Estimates for ideal, clean interfaces

We ran estimated r2SCAN+rVV10 on Fe(110) on PbO(001) (litharge structure) (remark: this method failed a lab check: a work of adhesion's change between two substrates) and found that its work of separation is 1.08 J/m².